| formula | space group | method | m$_{e}$* [m0] |
|---|---|---|---|
| calcium palladium iridium sulfide (Ca$_{3}$PdIrS$_{6}$) | C2/c | ML-r2SCAN | 3.1 |
| potassium calcium thallium chloride (K$_{6}$CaTlCl$_{9}$) | Fm$\bar{3}$m | ML-r2SCAN | 1.29 |
| K$_{3}$WO$_{8}$ | I$\bar{4}$2m | ML-r2SCAN | 9.3 |
| potassium vanadyl phosphate | Pna2$_{1}$ | ML-r²SCAN+U | 5.2 |
| platinum tantalum oxide (PtTa$_{4}$O$_{12}$) | P2$_{1}$ | ML-r²SCAN+U | 1.21 |
| LiBiO2 | Ibam | ML-r²SCAN+rVV10 | 0.53 |
| SnBa$_{2}$CsSe$_{4}$Br | I4/mcm | ML-r²SCAN+rVV10 | 0.54 |
| cesium rubidium lutetium chloride (Cs$_{2}$RbLuCl$_{6}$) | R$\bar{3}$m | ML-r²SCAN+rVV10 | 0.77 |
| C$_{7}$H$_{14}$O$_{6}$ | C2 | ML-r²SCAN+rVV10 | 5.0 |
| magnesium nickel fluoride (MgNiF$_{6}$) | R$\bar{3}$ | ML-r2SCAN | 9.8 |
| NdCrGeO5 | Pbam | ML-r2SCAN | 1.16 |
| NaAlSnO4 | Pnnm | ML-r2SCAN | 0.37 |
| cesium rubidium neptunium fluoride (CsRb$_{2}$NpF$_{6}$) | C2/m | ML-r2SCAN | 0.52 |
| sodium thallium protactinium selenide (NaTl$_{2}$PaSe$_{4}$) | P2/m | ML-r²SCAN+rVV10 | 4.9 |
| C$_{11}$H$_{16}$O$_{3}$ | P4$_{3}$2$_{1}$2 | ML-r²SCAN+rVV10 | 7.4 |
| Tl2ThI6 | C2/c | ML-r²SCAN+rVV10 | 3.4 |